amorphous Ge$_{40}$As$_{28}$Te$_{32}$ | ML-r2SCAN+rVV10 (remark: a learned potential made the glass) | Young's modulus 33.2 GPa
NaMg4As3 [P1] | ML-r2SCAN | bulk modulus 44.5 GPa
zinc indate (ZnIn$_{2}$O$_{4}$) [Fd$\bar{3}$m], neutral $\mathrm{V_{O}}$ defect, in the oxygen-rich limit | ML-r2SCAN | formation energy 4.27 eV
trigonal HfS$_{2}$(0001) on a tetragonal Cu$_{2}$ZnSnS$_{4}$(001) substrate | ML-r2SCAN+rVV10 (remark: this method failed a lab check) | work of separation 0.53 J/m²
crystalline MnOsN$_{2}$/amorphous Al$_{2}$O$_{3}$ interface | ML-r2SCAN (remark: a learned potential made the glass; this method failed a lab check) | effective work function 4.41 eV
Cs$_{3}$Y$_{3}$Cu$_{4}$Te$_{8}$ [Cmcm] | ML-r2SCAN | electronic permittivity by r2SCAN 7.56
Be8Al2ZnInPt4 [Amm2] | ML-r2SCAN | plasma frequency 4.86 eV
NpCuTeSe [P2$_{1}$/c] | ML-r2SCAN | electronic permittivity by r2SCAN 13.2
Hf10Sn3O26 [P2/c], (010) surface | ML-r2SCAN | surface energy 1.49 J/m2
BaAl4Se7 [Pmn21] | ML-r2SCAN | mean lattice thermal conductivity with one isotope of each element at 300 K by the Boltzmann equation in r2SCAN 0.68 W/(m K)
1L-GaS/Al(100) interface | ML-r2SCAN+rVV10 | unrelaxed work of separation 0.27 J/m²
K$_{2}$PbMgO$_{4}$ [P2/m] | ML-GW (G0W0@r2SCAN) | estimated band gap 3.24 eV
GaAs$_{0.125}$P$_{0.625}$Sb$_{0.25}$/AlP heterojunction (substrate: InP(001)) | ML-HSE06 + spin-orbit coupling (remark: this method failed a lab check) | hole barrier from the first layer into the second 0.86 eV
amorphous Nb50Hf50 oxide | ML-r2SCAN+rVV10 (remark: a learned potential made the glass) | density 6.61 g/cm³
Sr4GaP4 [P42/nmc] | ML-r2SCAN+rVV10 | bulk modulus 51.5 GPa
Pd$_{5}$Cu$_{4}$Pt$_{4}$ [I4/m] | ML-r2SCAN | formation energy -0.09 eV/atom
Ag$_{3}$SbO$_{3}$ [C2/m], $\mathrm{V_{O}}$ defect | ML-HSE06 (remark: further charges may be stable) | transition level above valence band (0/-1) 1.37 eV
orthorhombic PtSi(101) on a cubic HoNiSb(110) substrate | ML-r2SCAN+rVV10 (remark: this method failed a lab check) | work of separation 2.50 J/m²
cubic PbTe(100) on a hexagonal BN(0001) substrate | ML-r2SCAN+rVV10 (remark: this method failed a lab check) | work of separation 0.32 J/m²
InAs0.875Sb0.125/In0.0625Ga0.9375Sb on AlSb(001) | ML-HSE06 + spin-orbit coupling (remark: this method failed a lab check) | electron barrier from the first layer into the second 0.77 eV
CaScBS4 [I41/a] | ML-HSE06 | estimated band gap 2.46 eV
rhombohedral Bi(0001) on a rhombohedral Sb$_{2}$Te$_{3}$(0001) substrate | ML-r2SCAN+rVV10 (remark: this method failed a lab check) | work of separation 0.35 J/m²
Ag$_{16}$FeAl$_{7}$B$_{8}$S$_{32}$ [P1] | ML-HSE06 | estimated band gap 1.72 eV
Rb$_{2}$SnF$_{4}$ [P2$_{1}$/m] | ML-r2SCAN | estimated band gap 4.12 eV
amorphous Ge$_{0.62}$Ta$_{0.38}$O$_{1.877}$N$_{0.209}$ | ML-r2SCAN+rVV10 (remark: a learned potential made the glass) | density 5.59 g/cm³
PbTi4(PO4)6 [R-3] | ML-r2SCAN | mean linear thermal expansion at 300 K 5.9 ppm/K
Li$_{3}$Pr$_{3}$Re$_{3}$NiSn$_{6}$ [Cmcm] | ML-r2SCAN (remark: without LO-TO splitting) | highest zone-center phonon 381 cm-1
NbVO5 [Cc], (150) surface, from the bulk band edges | ML-HSE06 | ionization potential 9.60 eV
SrSnTeS$_{2}$ [Cmcm] | ML-r2SCAN+rVV10 | bulk modulus 44.2 GPa
LiRhPb$_{4}$ [I4/mcm], (112) facet | ML-RPBE | adsorption energy of H by RPBE -0.01 eV
Na$_{2}$Pd$_{3}$Tl [R$\bar{3}$m] | ML-r2SCAN | bulk modulus 75 GPa
Sm$_{16}$Zn$_{7}$GaSb$_{32}$ [I$\bar{4}$2m] | ML-r2SCAN+rVV10 | shear modulus 34.5 GPa